ML estimates for materials that may not exist (not simulated directly)

Within ML-DFT (r2SCAN), Mn3Ir (space group Pm-3m) is found to have a plasma frequency of 4.09 eV. calcium iron nitride (Ca2Fe2N3) (space group C2/m) was studied in ML-DFT (r2SCAN), where its plasma frequency equals 1.14 eV.